Estimates for ideal, clean interfaces

1. orthorhombic Nb2B3(010) grown on hexagonal MoS2(0001): estimated r2SCAN+rVV10 (remark: this method failed a lab check: work of separation) work of separation 1.6 J m⁻²
2. hexagonal La(0001) grown on tetragonal Pt3Ge(101): estimated r2SCAN+rVV10 work of separation 3.83 J m⁻²
3. 3C-Ag(110) grown on hexagonal MgB2(0001): estimated r2SCAN+rVV10 work of separation 2.44 J m⁻²
4. C-terminated W2C(110) covered by AgMg(110): estimated r2SCAN+rVV10 (remark: this method has passed no lab check, and failed one on pairs that react) work of separation 2.18 J m⁻²
5. face-centered cubic Al(100) grown on TiSi2(010) (Fddd): estimated r2SCAN+rVV10 work of separation 2.45 J m⁻²
6. monoclinic Sb2AsS2(20-1) grown on orthorhombic CaNb2O4(010): estimated r2SCAN+rVV10 work of separation 0.92 J m⁻²
7. I4/mcm Ta2B(001) on P4/nmm ZrSiS(001): estimated r2SCAN+rVV10 work of separation 2.78 J m⁻²
8. cubic Nb3Sn(100) grown on CsCl-type TbMg(110): estimated r2SCAN+rVV10 work of separation 2.43 J m⁻²
9. tetragonal Hf3Si2(110) grown on tetragonal InBi(102): estimated r2SCAN+rVV10 work of separation 2.43 J m⁻²
10. marcasite-type NiSb2(010) grown on W5Si3-type V5Si3(110): estimated r2SCAN+rVV10 work of separation 2.66 J m⁻²
11. cubic FeCo(110) grown on α-CaF2(110): estimated r2SCAN+rVV10 (remark: this method failed a lab check: work of separation) work of separation 0.85 J m⁻²
12. tetragonal CoSn2(101) grown on tetragonal SrHBr(001): estimated r2SCAN+rVV10 (remark: this method failed a lab check: work of separation) work of separation 0.25 J m⁻²
13. monoclinic CuAl(10-1) grown on WC-type ZrTe(11-20): estimated r2SCAN+rVV10 work of separation 1.94 J m⁻²
14. A15 Cr3Si(100) grown on rhombohedral BiAlO3(11-20): estimated r2SCAN+rVV10 (remark: this method failed a lab check: work of separation) work of separation 2.22 J m⁻²
15. Ag(111) on Al-ended AlB2(0001) (aluminium diboride structure): estimated r2SCAN+rVV10 (remark: this method has passed no lab check, and failed one on pairs that react) work of separation 2.17 J m⁻²
16. hexagonal NbN(10-10) grown on tetragonal MnIr(110): estimated r2SCAN+rVV10 work of separation 3.11 J m⁻²